Output of a DFT surrogate for possibly hypothetical materials (not first-principles results):

compound	space group	theory	remark	result
Nb₄Cr₃CoPo₂Pd₂	I4/mmm, No. 139	ML-DFT (r2SCAN)	-	plasma frequency 2.82 eV
Fe₅₅W₂₇B₁₈ amorphous alloy	-	ML-DFT (r2SCAN)	a learned potential made the glass; the modulus is about 15% above a fully relaxed glass's	Young's modulus 192 GPa